Estimates, from a fitted model

Columns: ML-estimated forbidden gap [electronvolts]; ML-estimated heat conductivity [W/(m K)]; ML-estimated Debye temperature Θ_D [kelvin]; ML-estimated bulk modulus [GPa]
Zr(AsO4)F = 5.28 3.88 432 76
GeHg7ISe5 = 1.24 0.356 128 34.0
CuIn5S7.2Se0.8 = 1.39 2.61 243 54
LiBiP2Se6 (space group R-3) = 1.33 1.09 181 29.8
AgYSeO = 2.22 1.73 269 80
potassium titanium tungsten oxide (KTi1.3W0.7O6) = 3.16 1.75 406 88
cadmium iridium sulfide (CdIr2S4) = 1.39 7.5 262 124
beryllium tin antimonide (BeSnSb2) = 0.52 8.5 275 55
Cs1.97Rb0.03AgBiBr6 (space group Fm-3m) = 2.13 0.353 136 23.7
copper tin fluoride (Cu0.95Sn0.05F2) = 3.72 3.16 357 72
Ba4Cu5Te3O17.1S0.9 = 2.37 1.21 282 56
BaTaPO2 (space group Pm-3m) = 1.10 3.24 368 123
Mn4Sb2I3 = 1.73 1.26 157 23.9
EuCu1.8Tl0.2SiS4 = 2.36 1.06 288 67
BaKAsS4 = 2.93 1.14 196 21.5
neodymium europium oxide (Nd0.8Eu1.2O3) = 3.70 3.61 369 134